Properties predicted by machine learning (not simulated directly).

Formula & Space group & Method & Result \\
\hline
CaCN2 & R-3m & ML-r²SCAN & electronic contribution to the dielectric constant from r2SCAN 3.2 \\
Sr$_{14}$LiBe$_8$P$_{15}$ & P$\bar{1}$ & ML-r²SCAN & electronic contribution to the dielectric constant from r2SCAN 7.3 \\
Ca$_6$Al$_4$Te$_5$Se$_2$S$_5$ & R3 & ML-r²SCAN & electronic dielectric constant 5.3 \\
Mg$_2$InNbO$_6$ & R3 & ML-r²SCAN & electronic contribution to the dielectric constant from r2SCAN 4.2 \\